intermetallic Ir4Sn (#65) was studied in ML-r2SCAN, where its volume-normalised absorption cross-section of a small spherical particle in water over 700–1350 nm equals 3.07 μm²/μm³.